## RbFr2SbBr6 [Fm-3m]
ML-r2SCAN+rVV10 results
CBM effective mass: 0.66 m₀

## amorphous Ti69Y31 oxide
ML-r2SCAN+rVV10 results
remark: a learned potential made the glass
mass per unit volume: 4.40 g cm⁻³

## MgSb2O6 [P42/mnm], Sb vacancy, in the growth that favours it most
ML-r2SCAN with HSE06 band edges results
remark: further charges may be stable
defect formation energy with E_F halfway between the VBM and CBM: 8.67 eV

## HgLu2SiO6 [C2/c]
ML-r2SCAN+rVV10 results
predicted bandgap: 2.71 eV